# Predictions of a model fitted to DFT for real and hypothetical materials

formula	symmetry	case	functional	remark	result
LuSiS	Pca21	-	ML-hybrid DFT (HSE06)	-	estimated electronic band gap 0.00 eV
amorphous SiO2/HfO2 with an oxide layer of 50% Tl and 50% Ce	-	-	ML-DFT (r2SCAN)	a learned potential made the glass; this method failed a lab check; the HfO2 is largely crystalline	threshold voltage shift ΔVth -0.682 V
LaTaO4 (lanthanum orthotantalate)	No. 15	antisite Ta on the La sublattice (Ta_La)	ML-r2SCAN with HSE06 band edges	further charges may be stable	(+/0) donor level above the valence band 4.68 eV
TlZnF4	P4/n	-	ML-hybrid DFT (HSE06)	-	ε∞ 2.85
Rb15Na3U10Tl2Te30	No. 12	-	ML-r2SCAN+rVV10	-	E_form -1.16 eV per atom
CdInSbTe	No. 160	O replacing Sb (O_Sb), defect formation energy minimized over growth conditions	ML-r2SCAN+rVV10 with HSE06 band edges	further charges may be stable	defect formation energy with EF halfway between the VBM and CBM 2.05 eV
monolayer SnO supported on Rh(111)	-	-	ML-r2SCAN+rVV10	-	energy per unit area to separate the interface into unrelaxed slabs 2.33 J/m^2
C13Na15SbO3	No. 2	-	ML-r2SCAN+rVV10	-	hole effective mass mh* 4.8 mₑ
Sr2AlCuGe2Rh4	No. 12	-	ML-DFT (r2SCAN)	-	plasma frequency ωp 3.13 eV
wolframite-type ZnWO4(010) covered by orthorhombic OsP2(101)	-	-	ML-r2SCAN+rVV10 with HSE06 band edges	-	VBO (OsP2 relative to ZnWO4) 3.19 eV
BaCaMnF7	P21/c	-	ML-r2SCAN+U+rVV10	-	bulk modulus B0 61 GPa
β-Al0.25In0.5Ga1.25O3/β-Ga2O3 on β-Al1.5In0.25Ga0.25O3(001)	-	-	an ML model of a dielectric-dependent hybrid with spin–orbit coupling	this method failed a lab check	VBO (β-Al0.25In0.5Ga1.25O3 relative to β-Ga2O3) 0.26 eV
TaGe2Co3Mn6	Immm	-	ML-DFT (r2SCAN)	-	E_form -0.17 eV per atom
Zr3Cr2SnIr2Rh	No. 20	-	ML-DFT (r2SCAN)	-	electrical resistivity at 300 K 93 micro-ohm cm
BaxCa1−xTiO3 (x = 0.5)/BaZrxTi1−xO3 (x = 0.25) interface grown on Ba0.5Pb0.5SnO3(001)	-	-	an ML model of a dielectric-dependent hybrid with spin–orbit coupling	this method failed a lab check	CBO (BaZr0.25Ti0.75O3 relative to Ba0.5Ca0.5TiO3) -0.03 eV
Cr(110) on B-ended Mo2B(001) (CuAl2 structure)	-	-	ML-r2SCAN+rVV10	this method failed a lab check	work of interfacial separation per unit area 4.82 J/m^2
amorphous boron aluminum silicon oxynitride (Al/(B+Al+Si) = 0.38, Si/(B+Al+Si) = 0.09, N/(N+O) = 0.46)	-	-	ML-r2SCAN+rVV10	a learned potential made the glass	mass density 2.53 g/cm^3
CaNi2SeAs	I4mm	-	ML-DFT (r2SCAN)	-	bulk modulus B0 86 GPa
Ba4Sb3As4Pt8C	No. 11	-	ML-DFT (r2SCAN)	-	bulk modulus B0 92 GPa
ZrCl2 homobilayer	-	-	ML-r2SCAN+rVV10	this method failed a lab check	separation work 0.251 J/m^2
Sr4Zn3Bi	Pmm2	-	ML-DFT (r2SCAN)	-	shear modulus of elasticity 15.5 GPa
Nb6C5O2	R-3m	(0001) surface	ML-DFT (PBEsol)	-	vacuum work function 5.99 eV
La5B3Ru3O18	No. 12	(111) surface plane	ML-DFT (r2SCAN)	-	surface energy σ 1.09 J/m^2
TaTcPdO6	P42/mnm	-	ML-r2SCAN+U	-	shear modulus of elasticity 77 GPa
P4/mbm V3B2(110) on P41212 TeO2(101)	-	-	ML-r2SCAN+rVV10 with HSE06 band edges	this method failed a lab check	n-type Schottky barrier 1.48 eV
EuRu2Rh2	No. 139	(103) surface plane	ML-DFT (r2SCAN)	-	surface energy σ 1.67 J/m^2
InxAl1−xN (x = 0.375)/MgxZn1−xO (x = 0.375) interface grown on Mg0.125Zn0.875O(0001)	-	-	ML-HSE06 with spin–orbit coupling	this method failed a lab check	CBO (Mg0.375Zn0.625O relative to In0.375Al0.625N) 0.49 eV
Bi7WSb24S48	No. 8	-	ML-hybrid DFT (HSE06)	-	estimated electronic band gap 1.02 eV
LaZnAsO	No. 12	-	ML-r2SCAN+rVV10	-	mean κ_lat at 300 K with no phonon–isotope scattering (r2SCAN phonon BTE) 5.3 W/(m·K)
TlMnAs3S6	No. 159	H at an interstitial site (H_i), defect formation energy minimized over growth conditions	ML-r2SCAN+rVV10 with HSE06 band edges	further charges may be stable	defect formation energy with EF halfway between the VBM and CBM 1.32 eV
Y3O2(SeO3)2Cl	No. 62	-	ML-DFT (r2SCAN)	without LO-TO splitting	ω_max(Γ) 861 cm^-1
Zr2Co2Ge	No. 15	(31-1) surface plane	ML-DFT (r2SCAN)	-	surface energy σ 1.82 J/m^2